| Formula | Space group | System | Functional | Surface energy γ [J/m^2] |
|---|---|---|---|---|
| NiFeO2 | P-421m | (100) surface | ML-r2SCAN | 1.1 |
| AuNb2 | I4/mmm, tetragonal | (110) face | ML-r²SCAN+rVV10 | 2.2 |
| FeGaHfB | P-4m2, tetragonal | (001) face | ML-r2SCAN | 1.9 |
| MgSi3 | R-3m, rhombohedral | (11-23) face | ML-r²SCAN+rVV10 | 0.9 |
| copper metasilicate (CuSiO3) | P2_1/c, monoclinic | (110) face | ML-r²SCAN+U+rVV10 | 1.0 |
| Na3BP2 | P2_1/c, monoclinic | (010) face | ML-r2SCAN | 0.4 |
| InNb13Sb2S14 | P3, trigonal | (10-10) face | ML-r2SCAN | 0.9 |
| Rh2CoMn | Imma, orthorhombic | (001) face | ML-r2SCAN | 2.2 |